crystal	symmetry	system	theory	remark	result
Ga$_{4}$PdRu$_{2}$	I4/mmm, #139	-	ML-r²SCAN	-	unscreened plasma frequency 4.38 eV
amorphous silicon germanium zirconium oxynitride (Ge/(Si+Ge+Zr) = 0.22, Zr/(Si+Ge+Zr) = 0.07, N/(N+O) = 0.06)	-	-	ML-r2SCAN with HSE06's shift	a learned potential made the glass; this method failed a lab check	estimated Tauc band gap 5.48 eV
a-Ga$_{0.07}$Ge$_{0.09}$Sb$_{0.17}$S$_{0.67}$	-	-	ML-r2SCAN+D3	a learned potential made the glass	formation energy per atom -0.26 eV per atom
Ag$_{2}$Al$_{11}$Y$_{2}$La$_{4}$	P4$_{2}$/mmc, #131	-	ML-r²SCAN	-	estimated E$_{gap}$ 0.00 eV
junction between Ba$_{0.5}$Pb$_{0.5}$TiO$_{3}$ and La$_{0.5}$Bi$_{0.5}$ScO$_{3}$, (001) orientation, at the in-plane lattice constant of Ba$_{0.5}$Pb$_{0.5}$TiO$_{3}$	-	-	an ML model of a dielectric-dependent hybrid+SOC	this method failed a lab check	valence band lineup (Ba$_{0.5}$Pb$_{0.5}$TiO$_{3}$ measured from La$_{0.5}$Bi$_{0.5}$ScO$_{3}$) -0.07 eV
K$_{3}$HSe$_{2}$O$_{8}$	C2/c, #15	$\mathrm{V_{O}}$ defect, growth conditions giving the lowest defect formation energy	ML-r2SCAN with HSE06 band edges	further charges may be stable	ΔH$_{f}$ (E$_{F}$ = E$_{VBM}$ + E$_{g}$/2) 0.43 eV
lead telluride (110)/barium stannate (100)	-	-	ML-r2SCAN+rVV10 with HSE06 band edges	-	valence band lineup (PbTe measured from BaSnO$_{3}$) 2.50 eV
AlTlO$_{3}$	P3m1, #156	-	ML-DD-r2SCANH with spin-orbit coupling	-	estimated E$_{gap}$ 2.51 eV
ZnPdYSi$_{2}$	Pccm, #49	-	ML-r²SCAN	-	bulk resistivity at room temperature 19.5 μΩ·cm
In$_{3}$O$_{5}$	P1, #1	paired In-on-O and O-on-In antisites, charge: 0	ML-r²SCAN	-	swap energy ΔE$_{swap}$ for two nearby atoms 6.72 eV
Mo$_{14}$H$_{20}$S$_{6}$	P$\bar{1}$, #2	-	ML-HSE	-	estimated E$_{gap}$ 1.53 eV
K$_{2}$MgH$_{4}$ (001)/barium magnesium fluoride (010)	-	-	ML-r2SCAN+rVV10	this method failed a lab check	W$_{sep}$ 0.40 J m⁻²